compound, theory, remark, Young's modulus [GPa]
amorphous Ta68N32 at 2.270 g/cm³, ML-r2SCAN+rVV10, a learned potential made the glass, 242
Si30.6Mg11.3O29N29 glass, ML-r2SCAN+rVV10, a learned potential made the glass, 156
In19.5Al9.5Si9.2O61.8 glass, ML-r2SCAN+rVV10, a learned potential made the glass, 102
amorphous Fe63Ta26P11, ML-r²SCAN, a learned potential made the glass; the modulus is about 15% above a fully relaxed glass's, 158
Si25.7P4.9Zr2O67.5 glass, ML-r2SCAN+rVV10, a learned potential made the glass, 63
amorphous As24Se58Te18, ML-r2SCAN+rVV10, a learned potential made the glass, 15.2
amorphous Si68N18Al14 oxide, ML-r2SCAN+rVV10, a learned potential made the glass, 73
non-crystalline CoZrNb (atomic ratio Co:Zr:Nb = 70:21:9), ML-r²SCAN, a learned potential made the glass; the modulus is about 15% above a fully relaxed glass's, 129